# Surrogate-model predictions for real and hypothetical materials (not simulated directly)

* SrAlSiH (space group P3m1), T = 300 K: ML-r2SCAN c-axis phonon thermal conductivity kph 7.3 W m-1 K-1